Task: estimate the ML-r²SCAN result for the a-SiO2/a-HfO2 heterostructure with a ternary oxide interlayer of 75 cation% Li and 25 cation% Ba (remark: a learned potential made the glass; this method failed a lab check; the HfO2 is largely crystalline).
Answer: Vth change -1.066 V

Task: estimate the ML-r²SCAN result for amorphous Si0.78La0.22O1.725N0.11 (remark: a learned potential made the glass).
Answer: estimated energy gap including band tails 3.93 eV

Task: estimate the ML-r²SCAN result for Cd2Cu7 (#164).
Answer: shear modulus G 33.7 GPa

Q: What does ML-DD-RSH-CAM give for the point defect Ni_{Mg} in MgN2Sn (#33) (remark: further charges may be stable)?
A: The (0/−) defect level above the top of the valence band is 3.33 eV.

Task: estimate the ML-HSE result for B9C13MnO5V (#74).
Answer: high-frequency relative permittivity 4.98

Q: What does ML-r2SCAN+rVV10 give for amorphous Zn58As31Mg11 oxide (remark: a learned potential made the glass)?
A: The elastic modulus is 82 GPa.

Q: What does ML-r²SCAN give for Au8Ir4Ni3Ti10V5 (#187) (remark: without LO-TO splitting)?
A: The highest Γ-point phonon frequency is 304 cm⁻¹.

Q: What does ML-r2SCAN+rVV10 give for Cu2MnSSe3 (#1) (remark: without LO-TO splitting)?
A: The highest Γ-point phonon frequency is 348 cm⁻¹.

Task: estimate the ML-r2SCAN+rVV10 with HSE06 band edges result for monolayer PtSe2/CoSi2(111) (remark: this method failed a lab check).
Answer: E_c − E_F at the interface 0.89 eV

Q: What does ML-r²SCAN give for C10H8N4O2 (#2)?
A: The mean linear CTE at 300 K is 20.9 10⁻⁶/K.

Task: estimate the ML-r2SCANh result for La4MnOS6 (#186) (remark: without LO-TO splitting).
Answer: highest Γ-point phonon frequency 402 cm⁻¹

Task: estimate the ML model of a dielectric-dependent hybrid with spin–orbit coupling result for KNbO3/BaZr0.25Sn0.75O3 on BaSnO3(001) (remark: this method failed a lab check).
Answer: electron barrier from KNbO3 into BaZr0.25Sn0.75O3 1.41 eV

Task: estimate the ML-r²SCAN result for Ag2S2Se3Sr2TeY2 (#2).
Answer: average electron effective mass 0.65 mₑ

Task: estimate the ML-r2SCAN+rVV10 with HSE06 band edges result for the K2MgH4(001)/InGa3N4(010) [wurtzite (11-20)] interface.
Answer: hole barrier from K2MgH4 into InGa3N4 -1.79 eV

Q: What does ML-HSE06 with spin–orbit coupling give for an InP/AlAsP (P fraction 0.5) heterostructure, (001) orientation, at the in-plane lattice constant of InP (remark: this method failed a lab check)?
A: The electron barrier from InP into AlAs0.5P0.5 is 0.12 eV.

Task: estimate the ML-r²SCAN result for Ag4CdGe2S7 (#158).
Answer: ε_∞ (r2SCAN) 6.89

Q: What does ML-r²SCAN give for a dilute In solute in Zr (P63/mmc)?
A: The ΔH_sol (elemental solute reference) is -0.91 eV.

Q: What does ML-r2SCAN+rVV10 give for O8PdSn3 (#166)?
A: The effective mass (holes) is 3.05 mₑ.

Q: What does ML-r²SCAN give for ZrNi2Ga on a ZnSe(001) substrate?
A: The interface energy E_int is 0.00 J m-2.

Task: estimate the ML-HSE result for the point defect V_{H} in AlH6Pr (#166) (remark: further charges may be stable; 4f levels left out).
Answer: (+/0) defect level above the top of the valence band 2.56 eV

Q: What does ML-r²SCAN give for Ca8Sn2Zn (#12)?
A: The formation enthalpy is -0.39 eV atom⁻¹.

Q: What does ML-r²SCAN give for an isolated Sn impurity in Mn (#225)?
A: The ΔH_sol (elemental solute reference) is -0.04 eV.

Task: estimate the ML-r2SCAN+rVV10 result for the AgBa6S5(20-1) surface (#12).
Answer: E_vac − E_F 2.19 eV

Q: What does ML-DD-RSH-CAM give for the point defect Rh_{i} in MgRh2Se4 (#227) (remark: further charges may be stable)?
A: The (+/0) defect level above the top of the valence band is 0.90 eV.

Task: estimate the ML-r²SCAN result for the AuCaPd(20-1) surface (#12).
Answer: surface energy σ 0.86 J m-2

Task: estimate the ML-r2SCAN+rVV10 result for monolayer ZrS2 on Ni(100).
Answer: energy per unit area to separate the interface into unrelaxed slabs 2.08 J m-2

Task: estimate the ML-r2SCAN+rVV10 result for monolayer MoS2/Cu3Au(111).
Answer: energy per unit area to separate the interface into unrelaxed slabs 0.84 J m-2

Task: estimate the ML-HSE result for the point defect Al_{Hf} in Ca6HfO8 (#225) (remark: further charges may be stable).
Answer: (0/−) defect level above the top of the valence band 1.10 eV

Task: estimate the ML-r²SCAN result for the AlBaCuGe2(116) surface (#119).
Answer: O adsorption energy (r2SCAN) -1.36 eV

Task: estimate the ML-r2SCAN+U result for CsF6MoPb (#74) (remark: without LO-TO splitting).
Answer: highest Γ-point phonon frequency 527 cm⁻¹

Task: estimate the ML-r2SCAN with HSE06 band edges result for V on Ga's site in GaVO4 (Cmcm) (remark: further charges may be stable).
Answer: (+/0) defect level above the top of the valence band 2.42 eV

Q: What does ML-r2SCAN+U and HSE06 give for NiMnTa2O7 (C2)?
A: The high-frequency relative permittivity is 4.39.